ML estimates for materials that may not exist (not simulated directly).

| Compound | Symmetry | Functional | Result |
|---|---|---|---|
| Co7Cu16O48Re8Zn | C222, orthorhombic | ML-r2SCAN+U | stiffness coefficient c12 75 GPa |
| CaCl6KTa | Cm, monoclinic | ML-r2SCAN+U+rVV10 shifted to the HSE06 gap | α at 589 nm (direct transitions only) 0.2 per μm |
| Co2MoV6 | C2/m, monoclinic | ML-r2SCAN+rVV10 | stiffness coefficient c44 90.3 GPa |
| Sc2IrZn3Ge4 | P-4m2 | ML-DFT (r2SCAN) | average interband ε₂ between 800 and 2500 nm 41.6 |